Properties predicted by machine learning for known or invented materials (not simulated directly).

According to ML-r2SCAN meta-GGA, the In₃Co₅Rb₂(001) surface (space group C2/m) has a work function of 2.01 eV. According to ML-r2SCAN meta-GGA, the (130) surface of Ti4RhN2 (space group Cmcm) has a work function of 3.86 eV. At the ML-r2SCAN meta-GGA level, the (0001) surface of Zn (space group P6/mmm) shows a work function of 4.15 eV. According to ML-r2SCAN meta-GGA, the (010) surface of TiVB2 (space group Amm2) has a work function of 3.58 eV. At the ML-r2SCAN meta-GGA level, the In₃Rh₄Y(215) surface (space group P4/mmm) shows a work function of 4.04 eV. According to ML-r2SCAN meta-GGA, the Ir₂YB₂C(106) surface (space group P4/mmm) has a work function of 4.21 eV. According to ML-r2SCAN meta-GGA, the TiP(101̄0) surface (space group P6₃/mmc) has a work function of 4.47 eV. According to ML-r2SCAN meta-GGA, the (010) surface of Ho9CoNi6Sn10Pd (space group P1) has a work function of 3.80 eV. According to ML-r2SCAN+rVV10, the CuBa₂Si₃(101̄1) surface (space group P6/mmm) has a work function of 2.65 eV. At the ML-r2SCAN meta-GGA level, the AlFe₆Si(312) surface (space group P4/mmm) shows a work function of 4.20 eV. At the ML-DFT (PBEsol) level, the ordered Co₃Ge₀.₅Si₀.₅(001) surface (space group Pmmn) shows a work function of 4.89 eV. At the ML-DFT (PBEsol) level, the Al₂RhIr(001) surface (space group P4/mmm) shows a work function of 4.16 eV.